ML-r²SCAN predicts that tetragonal calcium platinum aluminum phosphide Ca2Pt7AlP3 [I-4m2] has an estimated E_gap of 0.0 eV.
ML-r2SCAN+rVV10 gives orthorhombic Rb-Li-Al-Bi compound Rb2LiAlBi2 [Ibam] an estimated E_gap of 1.0 eV.
ML-r²SCAN predicts that rhombohedral Tl-In-Ni compound Tl4In8Ni3 [R-3m] has an estimated E_gap of 0.0 eV.
ML-r²SCAN predicts that orthorhombic Hf4AsSe3 [Cmmm] has an estimated E_gap of 0.0 eV.
ML-r2SCAN+rVV10 predicts that hexagonal cobalt oxide CoO3 [P6_222] has an estimated E_gap of 0.0 eV.
ML-r2SCAN+rVV10 gives C15H16O2Ba [P-1] an estimated E_gap of 3.7 eV.
ML-r2SCAN+U gives CaCrSb2O7 [P21/c] an estimated E_gap of 0.5 eV.
ML-r²SCAN predicts that hexagonal Nb-Al-Sn-In compound Nb64Al31SnIn32 [P-6m2] has an estimated E_gap of 0.0 eV.
ML-r2SCAN+rVV10 gives triclinic bismuth molybdenum oxide Bi2MoO5 [P1] an estimated E_gap of 0.0 eV.
ML-r2SCAN+rVV10 gives trigonal lanthanum copper selenide LaCuSe2 [P3m1] an estimated E_gap of 1.5 eV.
ML-r2SCAN+rVV10 predicts that monoclinic Cs3K3Sr4Nb2O12 [C2/m] has an estimated E_gap of 3.3 eV.
ML-r²SCAN gives HfTi3N2 [P-3m1] an estimated E_gap of 0.0 eV.
ML-r2SCAN+rVV10 gives cubic yttrium carbide Y4C3 [I-43d] an estimated E_gap of 0.8 eV.
ML-r2SCAN+U+rVV10 predicts that CsRbMnCl6 [P312] has an estimated E_gap of 1.4 eV.
ML-r2SCAN+U predicts that orthorhombic Li2V2Si2O9 [Pbcn] has an estimated E_gap of 1.3 eV.
ML-r²SCAN gives monoclinic Sr-Sc-Ni-Bi compound Sr3Sc2Ni3Bi5 [C2/m] an estimated E_gap of 0.0 eV.
ML-r2SCAN+U predicts that rhombohedral lithium manganese chloride Li2Mn3Cl8 [R-3m] has an estimated E_gap of 4.2 eV.
ML-r²SCAN predicts that rhombohedral Gd2SiI2 [R-3m] has an estimated E_gap of 0.3 eV.
ML-r²SCAN gives Y3Au2Si7 [P4/mmm] an estimated E_gap of 0.0 eV.
ML-r2SCAN+rVV10 gives hexagonal Co-W-In compound Co2WIn [P6_3/mmc] an estimated E_gap of 0.0 eV.
ML-r²SCAN predicts that monoclinic chromium beryllium silicide Cr2Be3Si [P2/c] has an estimated E_gap of 0.0 eV.
ML-r²SCAN gives hexagonal europium nickel boride Eu3Ni13B2 [P6/mmm] an estimated E_gap of 0.0 eV.
ML-r²SCAN predicts that Zr23IrC12 [Pmm2] has an estimated E_gap of 0.0 eV.
ML-r²SCAN gives NaAg2AsO4 [I-42m] an estimated E_gap of 0.6 eV.